| Compound | Symmetry | Case | Theory | Remark | Defect formation energy E^f for a mid-gap Fermi level [eV] |
|---|---|---|---|---|---|
| Y₂O₃ | Pnma | carbon interstitial (Cᵢ), at the allowed chemical potentials that minimize its formation energy | ML-r2SCAN with HSE06 band edges | further charges may be stable | 3.06 |
| CdGeSbP | Cc | phosphorus vacancy (V_P), at the allowed chemical potentials that minimize its formation energy | ML-r2SCAN+rVV10 with HSE06 band edges | further charges may be stable | 1.44 |
| LiN₂O₂ | P4₃2₁2 | oxygen vacancy (V_O), at the allowed chemical potentials that minimize its formation energy | ML-r2SCAN with HSE06 band edges | further charges may be stable | 1.49 |
| RaNbVO₆ | C2/m | lanthanum substitutional on radium (La_Ra), at the allowed chemical potentials that minimize its formation energy | ML-r2SCAN with HSE06 band edges | further charges may be stable | -0.67 |